Estimates, from a fitted model

# ML-estimated Vickers hardness [HV]; ML-estimated Debye characteristic temperature [K]; ML-estimated enthalpy of formation from the elements [eV/at.]; ML-estimated highest phonon frequency [cm^-1]; ML-estimated thermal conductivity λ [W/(cm K)]
Mo0.7O0.3 (molybdenum oxide) 1048 382 -0.71 500 0.14
Kr0.25Er0.75 143 164 -0.52 160 0.058
Nb2TlO6 (niobium thallium oxide) 557 360 -2.47 900 0.019
Ca4.42Nd0.58Ge4 (calcium neodymium germanide) 361 313 -0.72 250 0.024
CaTi4Cu3Se12 (calcium titanium copper selenide) 279 252 -1.03 290 0.008
Ag2BaGeTe4 135 146 -0.60 220 0.0052
CoMoN2 (cobalt molybdenum nitride) 1304 546 -0.29 730 0.33
CuLiS (copper lithium sulfide) 209 399 -0.90 380 0.021
ScClO 401 358 -3.34 600 0.08
EuDyCuS3 (europium dysprosium copper sulfide) 235 266 -1.93 280 0.014
Ag2CoFe2O5 529 339 -1.18 630 0.036
ScAgGa intermetallic 442 323 -0.51 230 0.20
Ca0.2Mg0.8GeN2Yb0.02O0.03 1301 610 -0.81 840 0.10
Ir5O2 (iridium oxide) 941 321 -0.07 480 0.27
ErZrTiNbV 292 217 -0.05 270 0.12
CsCu2TeSe6 165 172 -0.34 260 0.0055
Al4GeC4 986 722 -0.15 860 0.11
Ta0.75Nb0.25C0.87 1619 579 -0.75 690 0.32
Ni2.74Ir1.26 intermetallic 201 406 0.00 260 0.64
HfSrTiNbZrC5 (Fm-3m) 1974 552 -0.75 750 0.14
YGe2 (yttrium germanide) 326 282 -0.66 240 0.14
EuCdGeO4 564 326 -2.31 740 0.031
Pr2HoTaO7 (praseodymium holmium tantalum oxide) 847 413 -3.66 820 0.011
PdTiWC3 (palladium titanium tungsten carbide) 1680 501 -0.29 880 0.17